Machine-learning estimates:

| Formula | Symmetry | Functional | Result |
|---|---|---|---|
| FeMnF6 | P3 | ML-r²SCAN+U and HSE06 | ionic permittivity 5.0 |
| Mg3Y | Pm-3m | ML-DFT-r2SCAN | N(E_F) with SOC 0.72 per eV per atom |